Machine-learning estimates, not calculations

Formula  Space group  System  Functional  Result
3C-SiC  -  nearest-neighbour pair of a single O atom replacing C and the Pd_C substitutional defect  surrogate HSE06  pair binding energy (O_C(+2) + Pd_C(0) → O_C–Pd_C(+2)) 0.61 eV
rutile GeO2  P42/mnm  nearest-neighbor pair of a Se_O substitution and Ag substituting for Ge  ML-predicted HSE06  charge-conserving binding energy for Ag_Ge(-1) + Se_O(0) → Ag_Ge–Se_O(-1) 1.9 eV